1. a-SiO<sub>2</sub>/a-HfO<sub>2</sub> interface with Yb–Po oxide interlayer (cation ratio 75:25): ML-r2SCAN meta-GGA (remark: a learned potential made the glass; this method failed a lab check; the HfO2 is largely crystalline) ΔV<sub>th</sub> -0.600 V